Properties predicted by machine learning for known or invented materials (not calculations)

When MoSe₂(0001) (P6₃/mmc)/BaSrTi₂O₆(110) (I4mm) [perovskite (100)] is calculated with ML-r2SCAN+rVV10 with HSE06 band edges, the valence offset (film less substrate) is 1.61 eV.
When CdAs₂(110) (I4₁22)/GaSb(110) (F-43m) is calculated with ML-r2SCAN+rVV10 with HSE06 band edges, the valence offset (film less substrate) is -0.65 eV.
We ran ML-r2SCAN+rVV10 with HSE06 band edges on CaWO₄(112) (I4₁/a)/NaHF₂(11-20) (R-3m), lattice match 3 and found that its valence offset (film less substrate) is 2.24 eV.
When TiO₂(110) (P4₂/mnm)/Th₃N₄(0001) (R-3m) is calculated with ML-r2SCAN+rVV10 with HSE06 band edges, the valence offset (film less substrate) is -2.27 eV.
When SrTiO₃(100) (Pm-3m)/LaCuO₂(01-12) (R-3m) is calculated with ML-r2SCAN+rVV10 with HSE06 band edges, the valence offset (film less substrate) is -1.00 eV.
We ran ML-r2SCAN+rVV10 with HSE06 band edges on R-3 CaSnO3(01-12) on Pm-3m Sr3BiN(110) and found that its valence offset (film less substrate) is -4.21 eV.
When VS₄(11-1) (C2/c)/MoS₂(0001) (P6₃/mmc) is calculated with ML-r2SCAN+rVV10 with HSE06 band edges, the valence offset (film less substrate) is 0.08 eV.
When Sr₃P₂O₈(0001) (R-3m)/La₂TiO₅(100) (Pnma), lattice match 2 is calculated with ML-r2SCAN+rVV10 with HSE06 band edges, the valence offset (film less substrate) is -0.62 eV.
We ran ML-r2SCAN+rVV10 with HSE06 band edges on K₂Te(111) (Fm-3m)/RbPrSe₂(0001) (R-3m) (remark: 4f levels left out) and found that its valence offset (film less substrate) is 0.30 eV.
When Ba₂PbO₄(110) (I4/mmm)/CuGaS₂(103) (I-42d), lattice match 3 is calculated with ML-r2SCAN+rVV10 with HSE06 band edges, the valence offset (film less substrate) is -1.56 eV.
When MoS₂(0001) (R3m)/Rh₂O₃(100) (Pbcn) is calculated with ML-r2SCAN+rVV10 with HSE06 band edges, the valence offset (film less substrate) is 0.30 eV.
We ran ML-r2SCAN+rVV10 with HSE06 band edges on LaP(100) (Fm-3m)/CsBr(100) (Pm-3m) and found that its valence offset (film less substrate) is 3.51 eV.
We ran ML-r2SCAN+rVV10 with HSE06 band edges on CsS(010) (Immm)/MoS₂(0001) (R3m) and found that its valence offset (film less substrate) is 0.67 eV.
When R-3m RbHoS2(10-14) on I-42d CuInS2(110) is calculated with ML-r2SCAN+rVV10 with HSE06 band edges (remark: 4f levels left out), the valence offset (film less substrate) is -0.85 eV.
When LiCl(100) (Fm-3m)/SiO₂(001) (I-42d) is calculated with ML-r2SCAN+rVV10 with HSE06 band edges, the valence offset (film less substrate) is 1.60 eV.
We ran ML-r2SCAN+rVV10 with HSE06 band edges on P(010) (Cmce)/Ba₂ZnN₂(110) (I4/mmm) and found that its valence offset (film less substrate) is 0.46 eV.
When BiOCl(001) (P4/nmm)/TmNiSb(110) (F-43m), lattice match 2 is calculated with ML-r2SCAN+rVV10 with HSE06 band edges (remark: 4f levels left out), the valence offset (film less substrate) is -3.66 eV.
When Mg₃Sb₂(0001) (P-3m1)/LaCuO₂(01-12) (R-3m) is calculated with ML-r2SCAN+rVV10 with HSE06 band edges, the valence offset (film less substrate) is 2.75 eV.
We ran ML-r2SCAN+rVV10 with HSE06 band edges on CaPtO₃(011) (Cmcm)/CdSe(10-10) (P6₃mc) and found that its valence offset (film less substrate) is -0.36 eV.
We ran ML-r2SCAN+rVV10 with HSE06 band edges on Fm-3m PbF2(110) on Fdd2 PdF4(010) and found that its valence offset (film less substrate) is 1.43 eV.
When MgBr₂(0001) (P-3m1)/Tm₂O₂S(0001) (P-3m1) is calculated with ML-r2SCAN+rVV10 with HSE06 band edges (remark: 4f levels left out), the valence offset (film less substrate) is -2.31 eV.
When WSe₂(0001) (P6₃/mmc)/ZnF₂(110) (P4₂/mnm), lattice match 2 is calculated with ML-r2SCAN+rVV10 with HSE06 band edges, the valence offset (film less substrate) is 5.15 eV.
We ran ML-r2SCAN+rVV10 with HSE06 band edges on PbSb₂O₆(11-20) (P-31m)/C(111) (Fd-3m), lattice match 2 and found that its valence offset (film less substrate) is -0.35 eV.
We ran ML-r2SCAN+rVV10 with HSE06 band edges on CaZrO₃(001) (Pnma)/AgLaOS(001) (P4/nmm) and found that its valence offset (film less substrate) is -2.39 eV.
We ran ML-r2SCAN+rVV10 with HSE06 band edges on NiBr₂(0001) (R-3m)/AlGaAs₂(100) (P-4m2) [zincblende (110)] and found that its valence offset (film less substrate) is -1.85 eV.
We ran ML-r2SCAN+rVV10 with HSE06 band edges on InGaSb₂(100) (P-4m2) [zincblende (110)]/RbYS₂(0001) (R-3m) and found that its valence offset (film less substrate) is -0.07 eV.
We ran ML-r2SCAN+rVV10 with HSE06 band edges on Gd₂O₃(110) (Ia-3)/InGaP₂(112) (P-4m2) [zincblende (110)] (remark: 4f levels left out) and found that its valence offset (film less substrate) is -2.42 eV.
We ran ML-r2SCAN+rVV10 with HSE06 band edges on I-42d ZnSnAs2(110) on I-42d CuInS2(110) and found that its valence offset (film less substrate) is 0.53 eV.
We ran ML-r2SCAN+rVV10 with HSE06 band edges on Al₄CO₄(010) (Cmc2₁)/BaCu₂S₂(001) (Pnma) and found that its valence offset (film less substrate) is -2.64 eV.
We ran ML-r2SCAN+rVV10 with HSE06 band edges on Cr₂O₃(0001) (R-3c)/Zn₂SnO₄(101) (Imma) [spinel (111)] and found that its valence offset (film less substrate) is 0.64 eV.
When RbBr(100) (Fm-3m)/CaSnO₃(010) (Pnma) is calculated with ML-r2SCAN+rVV10 with HSE06 band edges, the valence offset (film less substrate) is -0.07 eV.
When YN(100) (Fm-3m)/CuGaS₂(110) (I-42d), lattice match 2 is calculated with ML-r2SCAN+rVV10 with HSE06 band edges, the valence offset (film less substrate) is -0.01 eV.